Estimates, from a fitted model

# ML-estimated volume per atom [Å³]
Bi$_7$Na$_3$O$_{12}$ | 16.95
H$_8$MoC$_3$O$_3$F$_3$ | 9.97
KCClO3F3 | 15.62
Li$_{21}$Na$_3$P$_{12}$SbV$_3$ | 16.79
CrRbI4O12 (P-1) | 15.80
As$_4$Rb$_6$S$_{25}$ | 27.5
InC2H2NCl3 | 17.98
H$_4$NaOSi$_4$ | 15.57
tetragonal Dy$_{1.8}$Nd$_{0.2}$Ru$_3$Ge$_5$ (#128) | 17.27
PrSi$_2$Zn$_2$ | 18.43
rhombohedral Ca$_3$Lu$_4$O$_9$ (#146) | 14.14
HNNa$_2$O$_6$S$_2$ | 12.53
KScMo2O8 | 16.52
F$_7$KPtZr | 14.73
As$_2$Cr$_3$H$_{26}$O$_{10}$S$_8$ | 11.53
BaCo0.98Cu0.02Se2O6 | 15.48